Neural-network predictions for possibly hypothetical materials.

Crystal	Symmetry	Method	Index of refraction for c-polarized light (589 nm)
TlBeScS3	Cmcm, orthorhombic	ML-r²SCAN+rVV10 shifted to the HSE06 gap	2.8
Sr5Si3Ge2N10	P31m	ML-r²SCAN shifted to the HSE06 gap	2.2
ZnBeS2	Imm2, orthorhombic	ML-r²SCAN shifted to the HSE06 gap	2.3
K3Bi3ZrS8	R-3m, rhombohedral	ML-r²SCAN shifted to the HSE06 gap	2.5
MnNpCl6	P-31m, trigonal	ML-r²SCAN+U+rVV10 shifted to the HSE06 gap	1.9
Sr5OSe4	P-62c, hexagonal	ML-r²SCAN+rVV10 shifted to the HSE06 gap	2.2
KAg2PuBr6	R-3, rhombohedral	ML-r²SCAN+rVV10 shifted to the HSE06 gap	1.8
LaCoO2At	I4mm, tetragonal	ML-r²SCAN shifted to the HSE06 gap	2.2